Surrogate-model predictions

When vanadium at an interstitial site complexed with a sulfur-for-carbon substitution in 3C-carborundum is calculated with estimated hybrid DFT (HSE06), the pair binding energy (S$_\text{C}$ (q = +2) + vanadium$_\text{i}$ (q = +1) → (S$_\text{C}$-vanadium$_\text{i}$) (q = +3), energy released on pairing) is -0.97 eV.
When Lu on In's site next to interstitial Be in cubic InP [F-43m] is calculated with surrogate HSE06, the stabilization energy of the pair in Lu_In(0) + Be_i(+2) → Lu_In–Be_i(+2) is 0.16 eV.
When the 1NN complex of Sc on the La sublattice with the Sb_La substitutional defect in A-La2O3 is calculated with ML-predicted HSE06 (remark: shallow levels aren't counted), the depth of the -2/-3 level below the CBM is 0.2 eV.
When a chromium interstitial beside a silicon vacancy in silicon is calculated with ML-predicted HSE06, the binding energy (positive if they attract) (v_Si(0) + Cr_i(+1) → v_Si–Cr_i(+1)) is 2 eV.
We ran ML-predicted r2SCAN on interstitially diffusing As, q = +1 in Hf0.5Zr0.5O2 in hafnia's polar orthorhombic form, with Hf and Zr in alternate (001) planes and found that its migration enthalpy is 1.29 eV.
When a nearest-neighbor pair of Sn on the Hf site and N at an O site in polar orthorhombic HfO2 is calculated with ML-HSE06, the pair binding energy at total charge +1 is 0.43 eV.
We ran ML-HSE06 on a complex of substitutional Cu on the In sublattice and Ga in place of one In atom in bixbyite In2O3 (remark: shallow levels aren't counted) and found that its transition level above valence band (-1/-2) is 1.9 eV.
We ran ML-predicted HSE06 on the Mo_W-Si_W complex in bulk 2H-WS2 and found that its binding energy (positive if they attract) (between neutral defects) is -0.18 eV.
When Mn in interstitial configuration in charge state +3 in GeO2 (rutile) is calculated with surrogate r2SCAN, the rate-limiting migration barrier is 0.94 eV.
When the N_O-Cu_i complex in theta-Al2O3 is calculated with surrogate HSE06 (remark: shallow levels aren't counted), the transition level for 0/-2 relative to the VBM is 6.52 eV.
We ran ML-HSE06 on a B_Si substitution next to a C_i interstitial in hafnon, HfSiO4 and found that its binding energy of the complex formed via B_Si(-1) + C_i(+4) → B_Si–C_i(+3) is 3.92 eV.
When one As atom in place of a host N atom and an extra C atom between lattice sites on neighbouring sites in wurtzite GaN is calculated with ML-HSE06, the energy lowering upon pairing, As_N(0) + C_i(-1) → As_N–C_i(-1) is 0.3 eV.
We ran surrogate HSE06 on a complex of substitutional La on the Ga sublattice and Ti on the Ga site in zinc-blende GaAs and found that its energy gain upon La_Ga(0) + Ti_Ga(0) → La_Ga–Ti_Ga(0) is 0.09 eV.
We ran estimated HSE06 on a nearest-neighbor pair of a W_Zr substitution and a Ta atom occupying a Zr site in monoclinic ZrO2 and found that its neutral binding energy is 0.14 eV.
When the -1 state of interstitial P atoms in BeO (wurtzite) is calculated with surrogate r2SCAN, the long-range migration barrier is 1.29 eV.
When a nearest-neighbor pair of interstitial Cr and Sc substituting for Mg in MgO [Fm-3m] is calculated with ML-estimated HSE06 (remark: shallow levels aren't counted), the +2/+1 ionization level above the VBM is 4.29 eV.